crystal & space group & system & functional & remark & result \\
\hline
Ti(0001) on MgF2(100) (rutile structure) & - & - & ML-r2SCAN+rVV10 with HSE06 band edges & - & Φ$_{Bn}$ 2.41 eV \\
trigonal ordered Cs$_{1.5}$Rb$_{0.5}$KAs & P3m1 & - & ML-r²SCAN & - & optical dielectric constant calculated with r2SCAN 6.49 \\
monoclinic TaPd$_2$Cu$_2$ & C2/m & - & ML-r²SCAN & - & unscreened plasma frequency 3.96 eV \\
cubic SrF$_2$(110)/cubic SiC$_2$N$_4$(111) interface & - & - & ML-r2SCAN+rVV10 with HSE06 band edges & - & barrier height for holes going from SrF$_2$ to SiC$_2$N$_4$ -2.67 eV \\
orthorhombic MnMoTeO$_6$ & P2$_1$2$_1$2 & - & ML-r2SCAN+U+rVV10 and HSE06 & - & optical permittivity ε$_{opt}$ 4.46 \\
triclinic Y$_{13}$Ta$_{13}$W$_6$ & P$\bar{1}$ & neutral Ta-site vacancy, under tantalum-rich conditions & ML-r2SCAN+rVV10 & - & E$_{form}$ 2.16 eV \\
β-In$_{0.5}$Ga$_{1.5}$O$_3$/β-Ga$_2$O$_3$ interface grown on β-Al$_{0.25}$In$_{0.25}$Ga$_{1.5}$O$_3$(010) & - & - & an ML model of a dielectric-dependent hybrid+SOC & this method failed a lab check & barrier height for holes going from β-In$_{0.5}$Ga$_{1.5}$O$_3$ to β-Ga$_2$O$_3$ 0.02 eV \\
monoclinic Cu$_2$GeS$_3$ & Cc & - & ML-r2SCAN+rVV10 & - & bulk modulus B$_0$ 87 GPa \\
TaRbCs$_{2}$S$_{4}$ & I$\bar{4}$2m, tetragonal & - & ML-HSE & - & estimated band gap E$_g$ 3.67 eV \\
melt-quenched amorphous Ti$_{19.4}$In$_{18.3}$Zr$_2$O$_{40.4}$N$_{19.9}$ & - & - & ML-r²SCAN & a learned potential made the glass & total dielectric constant (electronic + ionic) 27.0 \\
tetragonal ordered Ga$_{0.5}$Al$_{0.5}$S & I4/mcm & - & ML-HSE06 with spin-orbit coupling where it matters, over all directions & - & effective mass of electrons 0.34 m_e \\
Sr2ZnSeO6 & Fm-3m & (211) surface & ML-r²SCAN & - & VBM depth below vacuum 5.60 eV \\
orthorhombic SnPtO$_4$ & Pnna & (010) facet & an ML model of the study of adsorption in HSE06 (starting from r2SCAN's structures) & - & energy of hydrogen adsorption with the Heyd–Scuseria–Ernzerhof (HSE06) functional -1.75 eV \\
orthorhombic HfTa$_2$As & Cmcm & - & ML-r²SCAN & - & bulk modulus B$_0$ 187 GPa \\
Sr12Sn4OS15 & I-43m & - & ML-HSE & - & estimated band gap E$_g$ 2.43 eV \\
pyrochlore Y$_2$Mo$_2$O$_7$ & - & Mo–Y antisite pair, charge: 0 & ML-r2SCAN+U & - & E$_f$ (close antisite pair) 2.15 eV \\
NaNbO$_3$/LaAl$_{0.5}$Lu$_{0.5}$O$_3$ interface grown on Ba$_{0.5}$Pb$_{0.5}$TiO$_3$(001) & - & - & an ML model of a dielectric-dependent hybrid+SOC & this method failed a lab check & barrier height for electrons going from NaNbO$_3$ to LaAl$_{0.5}$Lu$_{0.5}$O$_3$ 3.48 eV \\
cubic Pa$_3$Rh$_3$Sb$_4$ & I$\bar{4}$3d & Pa–Sb antisite pair, charge: 0 & ML-r²SCAN & - & E$_f$ (close antisite pair) 2.78 eV \\
HfO$_2$ with a crystalline Ru$_3$Ta metal gate & - & - & ML-r²SCAN & a learned potential made the glass & work of separation W$_{sep}$ without relaxation 2.64 J m⁻² \\
orthorhombic C$_6$H$_4$N$_4$S & Pbcn & - & ML-r²SCAN & - & optical permittivity ε$_{opt}$ 3.25 \\
Tm3Pd2Zn3 & Cmcm & (041) surface & ML-r²SCAN & - & surface formation energy 1.23 J m⁻² \\
In0.875Ga0.125P/Al0.1875Ga0.8125As0.5625Sb0.4375 on InP(001) & - & - & ML-HSE06+SOC & this method failed a lab check & barrier height for electrons going from In$_{0.875}$Ga$_{0.125}$P to Al$_{0.1875}$Ga$_{0.8125}$As$_{0.5625}$Sb$_{0.4375}$ 0.27 eV \\
SrHfO$_3$/PbHfO$_3$ interface grown on LaScO$_3$(001) & - & - & an ML model of a dielectric-dependent hybrid+SOC & this method failed a lab check & barrier height for holes going from SrHfO$_3$ to PbHfO$_3$ -1.26 eV \\
hexagonal Nb$_5$MoB$_{12}$ & P6/mmm & (0001) facet & an ML model of the study of adsorption in HSE06 (starting from r2SCAN's structures) & - & energy of sulfur adsorption with the Heyd–Scuseria–Ernzerhof (HSE06) functional -2.23 eV \\
cubic TiPdAgIn & F$\bar{4}$3m & - & ML-r²SCAN & - & estimated band gap E$_g$ 0.00 eV \\
trigonal CsK$_2$Bi$_2$Br$_9$ & P321 & (10$\bar{1}$0) facet, from the bulk band edges & ML-HSE & - & VBM depth below vacuum 6.68 eV \\
orthorhombic AgMg$_2$O$_6$ & Pmn2$_1$ & - & ML-r²SCAN & - & formation enthalpy -1.19 eV/atom \\
cubic Ta$_4$Nb$_3$Tc$_2$Ir$_{15}$ & Fm$\bar{3}$m & - & ML-r²SCAN & - & unscreened plasma frequency 3.51 eV \\
SrCaMgI6 & I213 & - & ML-r2SCAN+rVV10 & - & effective mass of electrons 0.82 m_e \\
melt-quenched amorphous Ti-Ba-O (cation ratio Ti:Ba = 58:42) & - & - & ML-r2SCAN+rVV10 & a learned potential made the glass & mass per unit volume 4.57 g/cm³ \\
InAs/AlAs$_{0.625}$P$_{0.375}$ interface grown on InP(001) & - & - & ML-HSE06+SOC & this method failed a lab check & barrier height for electrons going from InAs to AlAs$_{0.625}$P$_{0.375}$ 0.63 eV \\
rhombohedral Zr$_2$Ta$_2$Pd$_3$ & R$\bar{3}$m & - & ML-r²SCAN & - & resistivity ρ at 300 K 37.5 μΩ·cm \\